ML-r2SCAN + spin-orbit coupling predicts that AlGaS2NO (space group P21) has a valence spin splitting coefficient α of 0.0694 eV Å.

ML-r2SCAN + spin-orbit coupling predicts that LiZn2S2O7H (space group P21/c, monoclinic) has a valence spin splitting coefficient α of 0.0000 eV Å.

ML-r2SCAN + spin-orbit coupling predicts that K2Al2O9As2 (space group P-1, triclinic) has a valence spin splitting coefficient α of 0.0000 eV Å.

ML-r2SCAN + spin-orbit coupling predicts that CsSr2PW3O14 (space group P-1, triclinic) has a valence spin splitting coefficient α of 0.0000 eV Å.

ML-r2SCAN + spin-orbit coupling gives MgYAsO (space group P4/nmm, tetragonal) a valence spin splitting coefficient α of 0.0000 eV Å.

ML-r2SCAN + spin-orbit coupling predicts that mercurous fluoride (HgF) (space group I4/mmm, tetragonal) has a valence spin splitting coefficient α of 0.0000 eV Å.

ML-r2SCAN + spin-orbit coupling predicts that Fr2SrPbBr6 (space group P4/mmm) has a valence spin splitting coefficient α of 0.0000 eV Å.

ML-r2SCAN + spin-orbit coupling predicts that CuRbK4O2Se (space group P4/mmm, tetragonal) has a valence spin splitting coefficient α of 0.0000 eV Å.

ML-r2SCAN + spin-orbit coupling gives Ba2SrWN4 (barium strontium tungsten nitride) (space group Fddd, orthorhombic) a valence spin splitting coefficient α of 0.0000 eV Å.

ML-r2SCAN + spin-orbit coupling gives C13H13F2BrO2 (space group P-1, triclinic) a valence spin splitting coefficient α of 0.0000 eV Å.

ML-r2SCAN + spin-orbit coupling gives NH4In4IBr4 (space group P21/m, monoclinic) a valence spin splitting coefficient α of 0.0000 eV Å.

ML-r2SCAN + spin-orbit coupling gives AuYBaSeS2 (space group Cmcm, orthorhombic) a valence spin splitting coefficient α of 0.0000 eV Å.

ML-r2SCAN + spin-orbit coupling gives AlInBiBO6 (space group P21/c) a valence spin splitting coefficient α of 0.0000 eV Å.

ML-r2SCAN + spin-orbit coupling predicts that RaInNbO5 (radium indium niobium oxide) (space group C2/c, monoclinic) has a valence spin splitting coefficient α of 0.0000 eV Å.

ML-r2SCAN + spin-orbit coupling predicts that C8H6N6O5 (space group P-1, triclinic) has a valence spin splitting coefficient α of 0.0000 eV Å.

ML-r2SCAN + spin-orbit coupling gives ordered Mg0.75Zn0.25O (space group R-3m, rhombohedral) a valence spin splitting coefficient α of 0.0000 eV Å.